Task: estimate the ML-HSE06 + spin-orbit coupling result for In0.3125Al0.5625Ga0.125N/Mg0.25Zn0.75O on In0.0625Al0.9375N(0001) (remark: this method failed a lab check).
Answer: valence band lineup (In0.3125Al0.5625Ga0.125N measured from Mg0.25Zn0.75O) 0.18 eV

Task: estimate the ML-HSE06 + spin-orbit coupling result for the In0.375Al0.0625Ga0.5625As0.1875P0.0625Sb0.75/In0.375Ga0.625As0.9375P0.0625 heterojunction grown on InP(110) (remark: this method failed a lab check).
Answer: valence band lineup (In0.375Al0.0625Ga0.5625As0.1875P0.0625Sb0.75 measured from In0.375Ga0.625As0.9375P0.0625) 0.75 eV

Q: What does ML-HSE06 + spin-orbit coupling give for the Si0.03125Ge0.875Sn0.09375/Si0.875Ge0.125 heterojunction grown on Ge(110) (remark: this method failed a lab check)?
A: The valence band lineup (Si0.03125Ge0.875Sn0.09375 measured from Si0.875Ge0.125) is 0.68 eV.

Q: What does ML-HSE06 + spin-orbit coupling give for the In0.5625Ga0.4375As/GaAs0.8125Sb0.1875 heterojunction grown on In0.25Ga0.75As(001) (remark: this method failed a lab check)?
A: The valence band lineup (In0.5625Ga0.4375As measured from GaAs0.8125Sb0.1875) is -0.09 eV.

Task: estimate the ML-HSE06 + spin-orbit coupling result for the ZnSe0.8125Te0.1875/Al0.25Ga0.75As0.375P0.625 heterojunction grown on Zn0.1875Mg0.8125S(001) (remark: this method failed a lab check).
Answer: valence band lineup (ZnSe0.8125Te0.1875 measured from Al0.25Ga0.75As0.375P0.625) -0.17 eV

Task: estimate the ML-HSE06 + spin-orbit coupling result for the GaP/Ga0.5625Al0.4375As heterojunction grown on Zn0.75Cd0.25Se(001) (remark: this method failed a lab check).
Answer: valence band lineup (GaP measured from Ga0.5625Al0.4375As) 0.00 eV

Task: estimate the ML-HSE06 + spin-orbit coupling result for GaAs0.125Sb0.875/GaAs0.1875P0.1875Sb0.625 on InAs(001) (remark: this method failed a lab check).
Answer: valence band lineup (GaAs0.125Sb0.875 measured from GaAs0.1875P0.1875Sb0.625) 0.04 eV

Q: What does ML-HSE06 + spin-orbit coupling give for the In0.125Ga0.875As/Al0.5Ga0.5As heterojunction grown on InP(001) (remark: this method failed a lab check)?
A: The valence band lineup (In0.125Ga0.875As measured from Al0.5Ga0.5As) is 0.24 eV.